1. KTlAgCl$_3$ in #11: ML-r2SCAN+rVV10 electron effective mass along [001] 0.68 mₑ
2. Mg$_5$AgIn$_6$ in #71: ML-r2SCAN ε$_2$ at 5 eV excluding the intraband (Drude) term 1.36
3. MnIrAgH6 in F-43m: ML-r2SCAN + spin-orbit coupling spin splitting Δ$_{CB}$ 0.1 meV
4. NiFeO2 in R-3m: ML-r2SCAN+U vibrational free energy at 1000 K -235 meV/atom